Compound	Space group	Functional	Result
HgGa4Zn4La6	No. 82	ML-r2SCAN	bare plasma frequency ωpl 1.63 eV
InTiRh6	P4/mmm	ML-r2SCAN	bare plasma frequency ωpl 5.02 eV
TbNb6Sb6	P6/mmm	ML-r2SCAN	bare plasma frequency ωpl 2.40 eV
Zn17HfCa	No. 160	ML-r2SCAN	bare plasma frequency ωpl 3.96 eV
Ti6MnAl3CoNi3	P4/nmm	ML-r2SCAN	bare plasma frequency ωpl 2.55 eV
Al5Ag3Ba	No. 63	ML-r2SCAN	intraband plasma energy at the r2SCAN level 3.75 eV
Au8Mg	No. 139	ML-r2SCAN	bare plasma frequency ωpl 7.43 eV
Al3CoBa2	No. 194	ML-r2SCAN	bare plasma frequency ωpl 2.39 eV